Surrogate-model predictions for materials that may not exist:

- a-Al0.62Si0.34Y0.04O0.96N0.47: an ML model of a learned potential mass density 3.0 g/cc
- Fm-3m CoO(100) on P63/m Ca5P3O12F(10-11): ML-r²SCAN+rVV10 (remark: this method failed a lab check) work of separation (WoS) 0.8 J/m^2